All values below are estimates from a machine-learned model of what the named method would give, not calculations or measurements. Some random noise has been added.

Within the ML-predicted HSE06 approximation, the binding energy for neutral defects (positive if bound) for a Cl–Pd defect pair (Cl_O–Pd_i) in C-type Y2O3 takes the value about 0.6 eV.
Going by ML-predicted r²SCAN, the separation energy per unit area (after relaxation, impurity kept on the side that minimizes the energy) for Os(0001) in contact with ZnO(101̄0) (wurtzite structure) across an interface containing S impurities at 6.0e14 cm⁻² (remark: not checked against measurements) should be 0.1 J/m^2.
The segregation energy (minimum dopant energy over interface sites minus its energy within the semiconductor) obtained with ML-predicted r²SCAN for one Fe atom in an interstitial position at the interface of Lu₃Si₅ (AlB2 type with ordered vacancies) on Ge(111) (remark: an idealized interface) is -3.0 eV.
Modelling N at a site normally held by Ge at the buried interface of Ag (fcc)-covered Ge(111) (remark: an idealized interface) with ML-predicted r²SCAN, one finds that the dopant segregation energy is about -1.2 eV.
The ML-predicted HSE06 result for the total vacancy-dopant binding energy of the vacancy-centred In4V cluster in diamond cubic silicon (Fd-3m) (remark: all defects neutral) is about 7.0 eV.
The minimum segregation energy (interface minus semiconductor interior, at the most favourable site) for Zn at a site normally held by Si at the interface between Ti₀.₆Zn₀.₄O₁.₆ and SiGe(001) (remark: an idealized interface; a learned potential made the glass), according to ML-predicted r²SCAN, is 0.13 eV.
Note that the ML-predicted HSE06 association energy (neutral defects, energy cost of separating the pair) for a pair made of a substitutional nitrogen atom and a substitutional cadmium atom (N_{Si}–Cd_{Si}) in elemental silicon is 2.32 eV.
Note on interstitial Al at the Si₃Ge(001) face beneath a layer of Al₂O₃ (remark: an idealized interface; a learned potential made the glass): dopant segregation energy with ML-predicted r²SCAN is -3.5 eV.
The ML-predicted HSE06 pair binding energy (energy cost of separating the pair) for neutral defects for a defect pair of Cd substituting for Si and H substituting for Si (Cd$_\text{Si}$–H$_\text{Si}$) in zincblende Si$_{0.5}$Ge$_{0.5}$ (alloy with ordered site occupancy) is 0.8 eV.
